Estimates, from a fitted model

For each compound: ML-estimated highest phonon frequency ω_max [wavenumbers]; ML-estimated θ_D [kelvins]; ML-estimated atomic volume Ω [Å³/atom]; ML-estimated thermal conductivity k [W m⁻¹ K⁻¹]
Mn3NS3Cl | 830, 290, 18.7, 2.46
MgSnP2 | 370, 350, 25, 7.8
K2In2HgTe5 | 190, 140, 34, 0.468
K2LiFe(CN)6 | 2100, 290, 16.6, 1.90
Tl2MoSe4 | 340, 120, 29, 0.57
RbAlW2O8 | 1000, 300, 16.9, 2.53
In0.17Ga0.83As | 270, 320, 23, 9.8
SnB2H8 | 2500, 240, 11.6, 2.45
Hf0.01Zr0.99SiO4 | 1000, 720, 10.9, 12.1
Pt3TeSe3Cl (R3m) | 270, 180, 22, 1.88
C0.5P0.5 | 1000, 760, 11.5, 96
ZnCr2Te4 | 250, 220, 26, 2.21
Ga0.891Fe0.2Al1.908O4 | 840, 750, 9.6, 7.0
NaCaAl3N4 | 850, 680, 12.0, 4.71
Na4CdP2 | 340, 270, 27, 2.09
Cs2KMnTa6N6 | 720, 270, 16.4, 5.2
BaZn3P3O12 | 1200, 370, 13.9, 1.73
V0.67Mo0.33N1.03 | 570, 740, 9.2, 24.9
Ti(NiO2)2 | 740, 580, 10.3, 6.1
Na0.04K0.96TaGe3O9 (P-6c2) | 990, 370, 15.2, 2.21
Ni2HgTe2O9 | 800, 380, 11.6, 3.90
InP0.92Sb0.08 | 320, 290, 26, 16.4
Al2Pb3BrO9 | 850, 260, 15.8, 1.44
Y2Sn2S7 | 360, 300, 22, 1.07